Machine-learning estimates, not calculations

According to estimated r2SCAN+rVV10, KBr (100) on top of Ba3In2O6 (001) has a work of separation of 0.34 J/m².